1. monoclinic Sc4SeEr4 (C2/m): ML-r²SCAN plasma frequency 1.79 eV
2. trigonal Mg3Ga2N4 (P-3m1): ML-HSE06 static permittivity 17.7
3. monoclinic Ba3HfV2O9 (C2): ML-r2SCAN+U (remark: without LO-TO splitting) top optical phonon 782 cm⁻¹
4. monoclinic Sb2Te2O (C2/m), vacancy on the Sb sublattice, at the chemical potential limit most favorable to the defect: ML-r2SCAN+rVV10 with HSE06 band edges (remark: further charges may be stable) formation energy with Fermi level in mid gap 0.94 eV
5. Hf3WFe4 (Pmmm): ML-r²SCAN plasma frequency 3.53 eV
6. trigonal CsCrOsO6 (P312): ML-r²SCAN mean electron mass 5.0 electron masses
7. tetragonal La4In3Cu (P4/mmm): ML-r²SCAN energy of formation -0.49 eV per atom
8. NaAgTe (P63/mmc), (10-10) surface: ML-r2SCAN+rVV10 surface energy 0.44 J/m²
9. rhombohedral Ba2CaV2O8 (R-3m): ML-r²SCAN hole mass 3.15 m_e
10. monoclinic Ni8Ir2Ge (51-1) surface (C2/m): ML-r²SCAN work function 5.08 eV
11. KTaxNb1−xO3 (x = 0.25)/BiScO3 interface on a (001) SrZr0.75Sn0.25O3 substrate: an ML model of a dielectric-dependent hybrid + SOC (remark: this method failed a lab check) electron barrier from the first layer into the second 1.01 eV
12. triclinic C8H20N14Ni (P-1): ML-r2SCAN+rVV10 energy of formation -0.04 eV per atom
13. Ca8SnGe2 (C2/m): ML-r2SCAN+rVV10, quasi-harmonic to first order mean linear thermal expansion at 300 K by r2SCAN 16.8 10⁻⁶/K
14. rhombohedral BaMgPd2Ga2 (R3): ML-r²SCAN shear modulus 22.3 GPa
15. amorphous Bi54B31Ag15 oxide: ML-r2SCAN with HSE06's shift (remark: a learned potential made the glass; this method failed a lab check) estimated Tauc gap 3.30 eV
16. AlP(110) with a V2B3 overlayer: ML-r²SCAN interface energy 1.90 J/m²
17. Cd4SrO5 (I-4): ML-r²SCAN mean lattice thermal conductivity with one isotope of each element at 300 K by the Boltzmann equation in r2SCAN 4.9 W/(m K)
18. amorphous Si52Na24Ge17Al7 oxide: ML-r2SCAN+rVV10 (remark: a learned potential made the glass) Young's modulus 57 GPa
19. rhombohedral BaTiF6(10-10)/cubic CsPbCl3(100) interface: ML-r2SCAN+rVV10 with HSE06 band edges valence offset (film less substrate) -5.42 eV
20. amorphous Sb24Ge76: ML-HSE06 (remark: a learned potential made the glass) estimated gap without tail states 1.38 eV
21. Cu2Ag3MoRu6 (P4/mmm): ML-r²SCAN bulk modulus 191 GPa
22. NiSi on 3C-SiC(110): ML-r2SCAN with HSE06 band edges (remark: this method failed a lab check) electron barrier 0.63 eV
23. amorphous Al29Sb14Te57: ML-r2SCAN+rVV10 (remark: a learned potential made the glass) density 4.97 g/cm³
24. Pb5S2I6 bilayer: ML-r2SCAN+rVV10 (remark: this method failed a lab check) work of separation 0.220 J/m²